Estimated by a model fitted to DFT

- HfO2 (space group Pca21), Al on the Hf site paired with an extra, interstitial Li atom: ML-predicted HSE06 (remark: shallow levels aren't counted) energy of the 0/-1 transition above the valence band top 5.82 eV
- monoclinic ZrO2, extra, interstitial Mn atom beside Zr at an O site: ML-estimated HSE06 (remark: shallow levels aren't counted) (-1/-2) level measured from the valence band maximum 4.92 eV